Machine-learning estimates, not calculations

Calculations on a CaMg₂N₂ (0001)/YCrO₃ (110) stack with ML-predicted r2SCAN+rVV10 yield a work of separation of 1.28 J/m².

With ML-predicted r2SCAN+rVV10, we obtain for a film of Ir (111) on SrMoO₄ (001) (scheelite structure) (remark: this method failed a lab check: a work of adhesion's change between two substrates) a work of separation of 0.83 J/m².

With ML-predicted r2SCAN+rVV10, we obtain for a SrMg₂As₂ (0001)/AlP (110) stack a work of separation of 0.89 J/m².

With ML-predicted r2SCAN+rVV10, we obtain for a ZnTiO₃ (101̄4)/LiTa₃O₈ (110) stack a work of separation of 1.08 J/m².

With ML-predicted r2SCAN+rVV10, we obtain for a Zr (0001)/SrZnO₂ (001) stack (remark: this method failed a lab check: work of separation) a work of separation of 4.01 J/m².

Calculations on a film of Cu₃Au (111) on LaGaO₃ (100) (orthorhombic perovskite structure) with ML-predicted r2SCAN+rVV10 (remark: this method failed a lab check: a work of adhesion's change between two substrates) yield a work of separation of 1.13 J/m².

Calculations on a VRh₃ (100)/Cu₂CdGeSe₄ (001) stack with ML-predicted r2SCAN+rVV10 (remark: this method failed a lab check: work of separation) yield a work of separation of 2.48 J/m².

With ML-predicted r2SCAN+rVV10, we obtain for a PtCoO₂ (011̄2)/NiSi (001) stack a work of separation of 2.59 J/m².

Calculations on a film of RuAl (110) on B-terminated ReB₂ (0001) (rhenium diboride structure) with ML-predicted r2SCAN+rVV10 (remark: this method has passed no lab check, and failed one on pairs that react) yield a work of separation of 3.74 J/m².

Calculations on a LaPt₂ (110)/ScB₂ (0001) stack with ML-predicted r2SCAN+rVV10 yield a work of separation of 4.1 J/m².

With ML-predicted r2SCAN+rVV10, we obtain for a MoGe₂ (100)/CaAgAs (101̄0) stack (remark: this method failed a lab check: work of separation) a work of separation of 1.9 J/m².

Calculations on an orthorhombic BaTiO₃ (010)/RbMnF₃ (100) stack with ML-predicted r2SCAN+rVV10 yield a work of separation of 1.17 J/m².

With ML-predicted r2SCAN+rVV10, we obtain for a TaB (010)/NiB (111) stack a work of separation of 5.1 J/m².

Calculations on a film of Ir (001) on VB (111) (CrB structure) with ML-predicted r2SCAN+rVV10 (remark: this method has passed no lab check, and failed one on pairs that react) yield a work of separation of 6.19 J/m².

Calculations on a monoclinic HfO₂ (111̄)/SrTe (100) stack with ML-predicted r2SCAN+rVV10 yield a work of separation of 0.64 J/m².

With ML-predicted r2SCAN+rVV10, we obtain for a Ba₂ZnSb₂ (110)/TlSe (100) stack a work of separation of 0.93 J/m².